Values estimated by a neural network for materials that may not exist (not simulated directly):

When tetragonal AgAlHg₂Se₄ in I4̄2m is calculated with ML-r2SCAN and PBEsol+U, the clamped-ion dielectric permittivity ε(∞) is 10.0.
When monoclinic HfO₈SiTi₂ in P2₁/c is calculated with ML-r2SCANh, the clamped-ion dielectric permittivity ε(∞) is 4.74.